Estimates, from a fitted model

Columns: ML-estimated direct gap [eV]; ML-estimated thermal conductivity [W/mK]; ML-estimated Debye temperature [K]; ML-estimated band gap energy [eV]; ML-estimated T_m [K]
RbInSe2O8: 5.2, 2.39, 255, 4.19, 1054
Ca₀.₉₇Mg₀.₀₃BrH (P4/nmm, No. 129): 5.3, 2.36, 278, 5.25, 1034
SrEr2Se4: 2.5, 1.64, 228, 2.32, 1823
Rb₃Hf₂Fe₃Se₁₀: 1.0, 1.06, 166, 0.81, 1208
Sn₀.₉₉Ge₀.₀₁S: 1.3, 1.33, 221, 1.13, 1085
GeSe0.14S0.86: 1.5, 1.38, 265, 1.49, 858
Ca₀.₀₈Sn₀.₉₂F₂: 4.9, 1.05, 172, 4.31, 576
Tl₂AgBi(IBr₂)₂: 2.3, 0.194, 114, 2.06, 670
Rb0.7K0.3IO4: 4.3, 1.30, 202, 3.47, 716
NNa₉S₃: 2.6, 2.23, 360, 2.09, 1082
C2/c H8AuSe2N4ClF2: 3.1, 1.05, 204, 2.60, 387
BaCu3Ti4O12: 2.2, 2.91, 552, 1.77, 1755
Sr₄Mg₂In₅As₆P₃: 1.2, 1.80, 259, 1.01, 1366
Gd₂Mg₂S₅: 2.8, 1.46, 308, 3.07, 1713
Sm₁.₅₅Bi₀.₄₅S₃: 1.8, 0.75, 264, 1.55, 1688
Sr₂ZnB₂O₆: 6.0, 2.14, 402, 5.51, 1434
I4/mmm Ce2Sb0.6B0.4O2: 1.0, 1.88, 288, 1.08, 2146
Sc₂Se₃ (scandium sesquiselenide): 1.6, 2.88, 297, 1.52, 1813
Ge₀.₅₆Sn₀.₄₄Se: 1.0, 0.92, 197, 0.95, 864
EuBe3S4: 2.3, 4.30, 415, 2.54, 1724
Cs₁.₉₅Na₀.₀₅SiSe₃: 3.1, 0.54, 125, 2.74, 916
CoSi₃B₃ (Cm, No. 8): 1.2, 21.3, 770, 1.00, 1484
Si₃NiAs₃: 1.0, 5.4, 398, 0.83, 1070
BaAs4S7: 2.3, 0.89, 217, 2.17, 851